Values estimated by a neural network for known or invented materials (not first-principles results).

Within ML-r2SCAN+rVV10, NaCl (100) grown on BaZrO<sub>3</sub> (110) (remark: this method failed a lab check) is found to have an interfacial work of separation of 0.6 J/m2.
Within ML-r²SCAN, rhombohedral diterbium trioxide (Tb<sub>2</sub>O<sub>3</sub>) (space group R-3c, rhombohedral) is found to have an ε(0) of 15.
Within ML-r2SCAN with hybrid band edges, amorphous Mg0.6Hf0.4O1.4 on SiGe (remark: a learned potential made the glass; this method failed a lab check) is found to have a CBM of the insulator relative to the semiconductor of 2.1 eV.
Within ML-r²SCAN, amorphous hafnium aluminum magnesium silicon oxynitride (Hf<sub>0.55</sub>Al<sub>0.3</sub>Mg<sub>0.08</sub>Si<sub>0.07</sub>O<sub>1.469</sub>N<sub>0.2</sub>) (remark: a learned potential made the glass) is found to have a static relative permittivity ε<sub>r</sub> of 15.
CrSi3 on amorphous HfO2 was studied in ML-r²SCAN (remark: a learned potential made the glass), where its unrelaxed interfacial separation energy per unit area equals 1.8 J/m2.
Within ML-r2SCAN with HSE06 band edges, the ErGa<sub>3</sub>/AlN (000-1) contact (remark: this method failed a lab check; 4f levels left out) is found to have an n-type barrier height of 2.4 eV.
hexagonal AlGa<sub>2</sub>Zn<sub>5</sub> (space group P6<sub>3</sub>/mmc, hexagonal) was studied in ML-r²SCAN, where its plasma frequency equals 8.4 eV.
tetragonal CuNiO<sub>4</sub> (space group I4<sub>1</sub>md, tetragonal) was studied in ML-r²SCAN, where its predicted band gap E<sub>g</sub> equals 0.0 eV.
Within ML-r²SCAN, the (0001) facet of rhombohedral Lu<sub>6</sub>MoO<sub>12</sub> (space group R-3, rhombohedral) is found to have an ionization potential of 6.1 eV.
The (01-11) facet of trigonal ordered Ba<sub>0.5</sub>Ca<sub>0.5</sub>ThO<sub>3</sub> (space group P-3m1, trigonal) (from the bulk band edges) was studied in ML-r²SCAN, where its ionization potential equals 4.9 eV.
a-Ge<sub>0.55</sub>Pb<sub>0.31</sub>B<sub>0.14</sub>O<sub>x</sub> was studied in ML-r²SCAN (remark: a learned potential made the glass), where its static relative permittivity ε<sub>r</sub> equals 11.
Within ML-r²SCAN, tetragonal Ir<sub>3</sub>MgTi<sub>2</sub> (space group P4/mmm, tetragonal) is found to have a predicted band gap E<sub>g</sub> of 0.0 eV.
Within ML-r2SCAN+rVV10, the 1L SnSe/HfTe<sub>2</sub> interface is found to have an unrelaxed separation energy per unit area of 0.3 J/m2.
Within ML-r2SCAN+rVV10, the 1L PdSe<sub>2</sub>/Ni (111) interface is found to have an unrelaxed separation energy per unit area of 2.6 J/m2.
Within ML-r2SCAN+rVV10 with HSE06 band edges, Ti<sub>2</sub>GaC (10-10) on a Si<sub>2</sub>N<sub>2</sub>O (010) substrate (remark: this method failed a lab check) is found to have an n-type barrier height of 3.6 eV.
Within ML-r2SCAN+rVV10, orthorhombic potassium germanium triiodide (KGeI<sub>3</sub>) (space group Pnma, orthorhombic) is found to have a G-modulus of 9 GPa.
Ca2NBr (space group R-3m) was studied in ML-r²SCAN, where its r2SCAN-BTE orientationally averaged lattice thermal conductivity at 300 K in the isotopically pure limit equals 6 W m⁻¹ K⁻¹.
Rb4PoO4 (space group P-1) was studied in ML-r²SCAN, where its predicted band gap E<sub>g</sub> equals 2.5 eV.
Within ML-r²SCAN, the (010) facet of monoclinic CCl<sub>3</sub>Cs<sub>4</sub>N (space group Cm, monoclinic) is found to have an ionization potential of 5.1 eV.
CeInSiS4 (space group P-1) was studied in ML-HSE, where its predicted band gap E<sub>g</sub> equals 2.9 eV.
Within ML-r2SCAN with HSE06's shift, a-Mg<sub>0.44</sub>Hf<sub>0.41</sub>Ta<sub>0.15</sub>O<sub>x</sub> (remark: a learned potential made the glass; this method failed a lab check) is found to have a predicted E<sub>g</sub> (Tauc) of 5.2 eV.
YZr5In6 (space group Immm) was studied in ML-r²SCAN, where its plasma frequency equals 4.0 eV.
Within ML-r²SCAN, the (110) facet of tetragonal AgCu<sub>8</sub> (space group I4/mmm, tetragonal) is found to have a γ<sub>surf</sub> of 1.5 J/m2.
Within an ML model of the study of adsorption in HSE06 (starting from r2SCAN's structures), the (123) facet of orthorhombic ordered Sn<sub>0.25</sub>Ge<sub>0.75</sub>Se<sub>2</sub> (space group Immm, orthorhombic) is found to have an E<sub>ad</sub> of F using HSE06 of 0.5 eV.
A Te substitutional on As in orthorhombic As<sub>4</sub>Sr<sub>3</sub> (space group Fdd2, orthorhombic) was studied in ML-HSE (remark: further charges may be stable), where its (0/+1) donor level above the valence band equals 0.6 eV.
an amorphous SiO<sub>2</sub>/HfO<sub>2</sub> stack with an oxide layer whose cations are 50% calcium and 50% titanium was studied in ML-r²SCAN (remark: a learned potential made the glass; this method failed a lab check; the HfO2 is largely crystalline), where its V<sub>t</sub> shift equals -0.44 V.
The (100) surface of OsFe (space group P213) was studied in ML-RPBE, where its E<sub>ads</sub>(C) from RPBE equals 1.2 eV.
Within ML-r2SCAN+rVV10, a-In<sub>0.43</sub>Zn<sub>0.32</sub>La<sub>0.21</sub>Ti<sub>0.04</sub>O<sub>x</sub> (remark: a learned potential made the glass) is found to have a formation energy of -2.2 eV atom⁻¹.
A F substitutional on Te in rhombohedral AsInTeZn (space group R3m, rhombohedral) was studied in ML-HSE (remark: further charges may be stable), where its (0/+1) donor level above the valence band equals 1.0 eV.
Within ML-r2SCAN+rVV10, Mn2Sc2S5 (space group I-4) is found to have a bulk modulus K of 63 GPa.
Within ML-r2SCAN+rVV10, the (001) surface of CsIn2PdTh3Te3 (space group C2/m) is found to have an electron work function of 1.4 eV.
triclinic C<sub>10</sub>Hf<sub>15</sub>Mn<sub>7</sub>V<sub>3</sub> (space group P1, triclinic) was studied in ML-r²SCAN, where its bulk modulus K equals 151 GPa.